Surrogate-model predictions

ML-predicted r2SCAN+rVV10 gives P-6m2 WC(11-20) on Pbam Bi2Al4O9(010) (remark: this method failed a lab check: work of separation) an interfacial work of separation of 1.36 J/m2.
ML-predicted r2SCAN+rVV10 gives orthorhombic ZrPtGe (100) with a bcc Nb (110) overlayer an interfacial work of separation of 3.79 J/m2.